Estimates for ideal, clean interfaces

When a tetragonal Mn2Au (103)/cubic YZn (100) junction is calculated with surrogate r2SCAN+rVV10, the W_sep is 2.6 J m-2. We ran surrogate r2SCAN+rVV10 on an orthorhombic Cu2SnTe3 (101)/cubic FeNi3 (111) junction and found that its W_sep is 2 J m-2. We ran surrogate r2SCAN+rVV10 on a rock-salt InTe (111)/rock-salt GdSb (100) junction and found that its W_sep is 0.9 J m-2. When P-3m1 Ta2C(01-11) on Pm-3m AuZn(110) is calculated with surrogate r2SCAN+rVV10, the W_sep is 2.8 J m-2. We ran surrogate r2SCAN+rVV10 on a cubic ScPt (110)/rhombohedral Sr3P2O8 (0001) junction (remark: this method failed a lab check: work of separation) and found that its W_sep is 1.2 J m-2. When a tetragonal TiAl3 (101)/hexagonal Hf (10-11) junction is calculated with surrogate r2SCAN+rVV10, the W_sep is 3.5 J m-2. When a cubic RuAl (111)/monoclinic XeF3 (10-1) junction is calculated with surrogate r2SCAN+rVV10 (remark: this method failed a lab check: work of separation), the W_sep is 5.3 J m-2. We ran surrogate r2SCAN+rVV10 on a trigonal La2O3 (0001)/hexagonal BN (0001) junction and found that its W_sep is 0.3 J m-2.